Rough figures, taken from calculations and perturbed at random.

In this work, the metastable transition level below conduction band (+3/+2) for C on O's site next to C on O's site in beta-Ga2O3 (C2/m) at the approximate HSE06 level is 3.57 eV.
The short answer is that the approximate HSE06 metastable transition level below conduction band (-1/-2) for C on O's site next to N on O's site in HfZrO4 (Pc, an ordered alloy) (remark: a level of C_O–N_O may be missing) is 1.03 eV.
Our approximate HSE06 estimate of the metastable transition level below conduction band (+1/0) for the (F_i–In_Ga) defect complex in α-gallium nitride (remark: In_Ga–F_i(+1) is lower with its parts further apart; In_Ga–F_i can rearrange into a lower defect; the host may rearrange around In_Ga–F_i(+1)) is about 2.7 eV.
Note that the approximate HSE06 metastable transition level below conduction band (+4/+3) for the (Va_O–Va_O) defect complex in beta-gallium oxide (remark: v_O–v_O(+4) has rearranged away from the named sites) is 1.54 eV.
The table lists the approximate HSE06 metastable transition level below conduction band (0/-1) for Si on Al's site next to Si on Al's site in α-Al2O3 (R-3c) as 2.01 eV.
This section concerns the (Sn_Ga–O_N) defect complex in wurtzite gallium nitride, whose metastable transition level below conduction band (+1/0) in approximate HSE06 is 0.58 eV.
As for the (Va_Ga–Si_As) defect complex in cubic gallium arsenide (remark: Si_As–v_Ga can rearrange into a lower defect), the metastable transition level below conduction band (-1/-2) with approximate HSE06 comes out at 0.6 eV.
The approximate HSE06 value of the metastable transition level below conduction band (0/-1) for the (O_i–Hf_Y) defect complex in cubic yttrium oxide (Ia-3, no. 206) is 4.17 eV.
If you need the metastable transition level below conduction band (+1/0) for the (H_i–Si_Ga) defect complex in wurtzite gallium nitride, approximate HSE06 gives about 2.09 eV.
For a system consisting of C on O's site next to La on Zr's site in monoclinic ZrO2 (P21/c), the approximate HSE06 metastable transition level below conduction band (+1/0) is 2.18 eV.
Property: metastable transition level below conduction band (+1/0); system: Ge on Si's site next to interstitial Si in diamond cubic Si (Fd-3m); approximate HSE06 value: 0.8 eV.
For the metastable transition level below conduction band (+7/+6) for F on O's site next to N on O's site in anatase TiO2 (I41/amd) (remark: F_O–N_O(+6) has rearranged away from the named sites; F_O–N_O(+6) may not be converged), the approximate HSE06 value is about 3.1 eV.
[approximate HSE06] The metastable transition level below conduction band (0/-1) for the (Ta_Zr–Sr_Zr) defect complex in baddeleyite (zirconia) is 5.2 eV.
Based on approximate HSE06, the metastable transition level below conduction band (-1/-2) for the (Y_Zr–Ge_Zr) defect complex in monoclinic zirconia is estimated at 1.3 eV.
According to approximate HSE06, the metastable transition level below conduction band (-1/-2) for the (La_Zr–Al_Hf) defect complex in ordered Hf0.5Zr0.5O2 (Pc, no. 7, chemically ordered alloy) (remark: Al_Hf–La_Zr can rearrange into a lower defect) equals 4.16 eV.
Property: metastable transition level below conduction band (+5/+4); system: the (Sr_La–N_O) defect complex in A-type lanthanum oxide (remark: the host may rearrange around N_O–Sr_La(+4); N_O–Sr_La(+4) may not be converged); approximate HSE06 value: about 5.29 eV.
For the metastable transition level below conduction band (+1/0) of Si on Ga's site next to a vacancy of As in zinc-blende GaAs (F-43m) (remark: Si_Ga–v_As can rearrange into a lower defect), approximate HSE06 yields about 0.7 eV.
